Surrogate-model predictions

With estimated r2SCAN+rVV10, we obtain for Fm-3m PrN(100) on Fm-3m BaF2(111) a W_sep of 0.56 J m⁻². Calculations on a film of Al3Sc(111) on RuO2(101) (rutile structure) with estimated r2SCAN+rVV10 (remark: this method has passed no lab check, and failed one on pairs that react) yield a W_sep of 4.17 J m⁻². Calculations on I41md NbAs(101) on P6/mmm AlB2(0001) with estimated r2SCAN+rVV10 yield a W_sep of 2.85 J m⁻². With estimated r2SCAN+rVV10, we obtain for cubic NbC(100) on a trigonal TiSe2(0001) substrate a W_sep of 1.02 J m⁻². Calculations on tetragonal YSi2(001) on an antifluorite Rh2P(110) substrate with estimated r2SCAN+rVV10 yield a W_sep of 3.2 J m⁻². With estimated r2SCAN+rVV10, we obtain for hexagonal NaO(10-10) on an orthorhombic LaYO3(001) substrate a W_sep of 1.88 J m⁻². Calculations on Pm-3m NiAl(111) on P6/mmm ZrB2(11-20) with estimated r2SCAN+rVV10 yield a W_sep of 3.98 J m⁻². Calculations on bcc Ra(100) on a cubic MgAl2O4(100) substrate with estimated r2SCAN+rVV10 (remark: this method failed a lab check: work of separation) yield a W_sep of 1.49 J m⁻². With estimated r2SCAN+rVV10, we obtain for tetragonal NbP(103) on a cubic YH2(111) substrate a W_sep of 2.02 J m⁻². Calculations on WC-type ZrTe(11-20) on a hexagonal WN(0001) substrate with estimated r2SCAN+rVV10 yield a W_sep of 3.33 J m⁻². Calculations on cubic MgPd(100) on a chalcopyrite AgAlTe2(110) substrate with estimated r2SCAN+rVV10 (remark: this method failed a lab check: work of separation) yield a W_sep of 1.74 J m⁻². With estimated r2SCAN+rVV10, we obtain for a film of Ru(0001) on WO2(100) (tugarinovite structure) (remark: this method has passed no lab check, and failed one on pairs that react) a W_sep of 2.36 J m⁻². Calculations on rhombohedral CuGaO2(11-20) on a benitoite-type BaTiSi3O9(0001) substrate with estimated r2SCAN+rVV10 yield a W_sep of 1.3 J m⁻². Calculations on fcc Pt(110) on a rhombohedral HgIn(01-12) substrate with estimated r2SCAN+rVV10 yield a W_sep of 3.36 J m⁻². Calculations on I4/mcm Mo5Si3(110) on Pm-3m ScF3(110) with estimated r2SCAN+rVV10 (remark: this method failed a lab check: work of separation) yield a W_sep of 0.83 J m⁻². Calculations on Fd-3m C(111) on P-3m1 MgI2(01-11) with estimated r2SCAN+rVV10 yield a W_sep of 0.72 J m⁻². Calculations on tetragonal Pd4Se(001) on a cubic C(110) substrate with estimated r2SCAN+rVV10 (remark: this method failed a lab check: work of separation) yield a W_sep of 3.57 J m⁻². With estimated r2SCAN+rVV10, we obtain for cubic LuRh2(100) on a cubic BeSe(100) substrate (remark: this method failed a lab check: work of separation) a W_sep of 2.61 J m⁻². With estimated r2SCAN+rVV10, we obtain for SiO2(001) [P41212] on a trirutile Bi2MgO6(100) substrate a W_sep of 2 J m⁻². With estimated r2SCAN+rVV10, we obtain for tetragonal YSi2(001) on an orthorhombic Ru4Si3(001) substrate a W_sep of 3.52 J m⁻². Calculations on fcc Ag(111) on a SiO2(100) [I-42d] substrate with estimated r2SCAN+rVV10 (remark: this method failed a lab check: work of separation) yield a W_sep of 1.42 J m⁻². With estimated r2SCAN+rVV10, we obtain for 413 MAX phase AlTi4N3(0001) on a tetragonal Hf2Ge(112) substrate a W_sep of 3.89 J m⁻². Calculations on Mo(110) on PtSi(011) (MnP structure) with estimated r2SCAN+rVV10 (remark: this method has passed no lab check, and failed one on pairs that react) yield a W_sep of 3.83 J m⁻². Calculations on orthorhombic Fe3C(110) on a hexagonal TaB2(10-11) substrate with estimated r2SCAN+rVV10 yield a W_sep of 3.6 J m⁻². Calculations on rock-salt PaAs(100) on a L21 Co2FeAl(110) substrate with estimated r2SCAN+rVV10 yield a W_sep of 3.27 J m⁻². Calculations on antifluorite Ir2P(111) on a hexagonal K3Sb(0001) substrate with estimated r2SCAN+rVV10 (remark: this method failed a lab check: work of separation) yield a W_sep of 1.08 J m⁻². Calculations on cubic NiAl(111) on a cubic CaS(100) substrate with estimated r2SCAN+rVV10 (remark: this method failed a lab check: work of separation) yield a W_sep of 1.09 J m⁻². With estimated r2SCAN+rVV10, we obtain for rhombohedral Pt3Te4(0001) on an InSe(0001) [P-6m2] substrate (remark: this method failed a lab check: work of separation) a W_sep of 0.35 J m⁻². With estimated r2SCAN+rVV10, we obtain for perovskite Ti3AlC(100) on an A15 Nb3Au(100) substrate a W_sep of 3.85 J m⁻². With estimated r2SCAN+rVV10, we obtain for Fm-3m Co(100) on P63/mmc Tc(0001) a W_sep of 5.18 J m⁻². Calculations on cubic TiRu(100) on a cubic SiC2N4(100) substrate with estimated r2SCAN+rVV10 (remark: this method failed a lab check: work of separation) yield a W_sep of 2.54 J m⁻². With estimated r2SCAN+rVV10, we obtain for cubic Xe(110) on an antiperovskite K3AuO(110) substrate a W_sep of 0.15 J m⁻².